# Estimates from a network trained on simulations for possibly hypothetical materials (not first-principles results)

We ran ML-DFT-r2SCAN on the V_Ca^{×} defect in Al9Zn3Ca2 (Cmcm) (Ca-rich) and found that its formation energy is 2.22 eV.
When the V_Lu^{×} defect in AgLuCaTe3 (P21/m) (Lu-rich) is calculated with ML-r2SCAN+rVV10, the formation energy is 5.59 eV.
When the V_O^{×} defect in Al2InScO6 (R3) (O-rich) is calculated with ML-DFT-r2SCAN, the formation energy is 5.41 eV.
We ran ML-DFT-r2SCAN on a neutral N vacancy in MnSc2Ti2N5 (C2/m) (N-rich) and found that its formation energy is 2.34 eV.
We ran ML-DFT-r2SCAN on the V_N^{×} defect in Zr5Al2N7 (P3m1) (N-rich) and found that its formation energy is 3.29 eV.
We ran ML-DFT-r2SCAN on the V_C^{×} defect in Re2B2C (P63/mmc) (C-rich) and found that its formation energy is 2.20 eV.
We ran ML-DFT-r2SCAN on the V_Ca^{×} defect in ordered CaCd0.75Hg0.25Sn2P4 (P-3m1) (Ca-rich) and found that its formation energy is 4.78 eV.
We ran ML-r2SCAN+rVV10 on the V_O^{×} defect in smirnite (Bi2O5Te) (O-rich) and found that its formation energy is 2.93 eV.
We ran ML-DFT-r2SCAN on the V_Te^{×} defect in In2ZnTeS3 (P1) (Te-rich) and found that its formation energy is 1.85 eV.
We ran ML-r2SCAN+U on a neutral O vacancy in Ba2ZrTiO6 (P4mm) (O-rich) and found that its formation energy is 5.90 eV.
When a neutral O vacancy in Na6LaTaO8 (P2) (O-rich) is calculated with ML-DFT-HSE06, the formation energy is 0.51 eV.
When the V_O^{×} defect in WTaBaO6 (P21) (O-rich) is calculated with ML-DFT-r2SCAN, the formation energy is 5.42 eV.
When the V_Rh^{×} defect in RhYB2 (Cc) (Rh-rich) is calculated with ML-DFT-r2SCAN, the formation energy is 3.01 eV.
We ran ML-DFT-r2SCAN on the V_W^{×} defect in ordered Re3Mo0.5W0.5N (P2/m) (W-rich) and found that its formation energy is 2.44 eV.
When a neutral O vacancy in HfTiO4 (P-4m2) (O-rich) is calculated with ML-DFT-r2SCAN, the formation energy is 5.61 eV.
We ran ML-DFT-r2SCAN on a neutral Cr vacancy in W4CrSi3 (I4/mcm) (Cr-rich) and found that its formation energy is 1.25 eV.